# Output of a DFT surrogate for known or invented materials

Task: estimate the ML-DFT (r2SCAN) result for V3Ni2Mg [P4/mmm, no. 123].
Answer: reflectivity for light of wavelength 650 nm 55.6 %

Q: What does ML-DFT (r2SCAN) give for PdIrZnTi [P4mm, no. 99]?
A: The reflectivity for light of wavelength 550 nm is 49.8 %.

Task: estimate the ML-hybrid DFT (HSE06) result for Cu2PdO4 [I41/a, no. 88].
Answer: optical birefringence 0.276

Q: What does ML-r2SCAN+rVV10 give for monoclinic LaTaO4(001) grown on rhombohedral Sb2Te3(0001)?
A: The interface dipole barrier is -0.04 eV.

Task: estimate the ML-r2SCAN+rVV10 result for C2/m NbAs2(001) on Fm-3m Sr(110), fit 2.
Answer: minimum distance across the interface d_min 2.90 Å

Task: estimate the ML-DFT (r2SCAN) result for Ba3LiY3Si6GeO21 [P-1, no. 2].
Answer: energy of the next conduction band above the lowest one 0.29 eV

Task: estimate the ML-r2SCAN+rVV10 result for RbPm3Te2 [C2/c, no. 15].
Answer: elastic modulus 47.4 GPa

Q: What does ML-DFT (r2SCAN) give for CaMn3V2Ga4Au12 [I4/mmm, no. 139]?
A: The absolute value of the spin polarization at E_F is 0.2 %.

Task: estimate the ML-DFT (r2SCAN) result for TiV2Al [F-43m, no. 216].
Answer: imaginary part of the interband dielectric function at 5 eV 7.61

Q: What does ML-DFT (r2SCAN) give for YAl4Sr6 [I-42m, no. 121]?
A: The C44 is 16.3 GPa.

Q: What does ML-DFT (r2SCAN) give for Sc4PdCu3 [P3m1, no. 156]?
A: The imaginary part of the interband dielectric function at 0.75 eV is 54.

Task: estimate the ML-hybrid DFT (HSE06) result for the (101) surface of gadolinium oxyhydride (GdHO) [P4/nmm, no. 129] (from the bulk band edges).
Answer: electron affinity (EA) 1.82 eV

Task: estimate the ML-r2SCAN+U and HSE06 result for BaV4O10 [Cmm2].
Answer: maximum thickness-mode electromechanical coupling coefficient k_t² 2.05 %

Q: What does ML-DFT (r2SCAN) give for YPd3Sn2 [P6mm, no. 183]?
A: The imaginary part of the interband dielectric function at 5 eV is 7.93.

Q: What does ML-DFT (r2SCAN) give for CoAu3Al4 [P4/mmm, no. 123]?
A: The C44 is 69.4 GPa.

Q: What does ML-DFT (r2SCAN) give for BaCuSn2 [Cmmm, no. 65]?
A: The C44 is 31.5 GPa.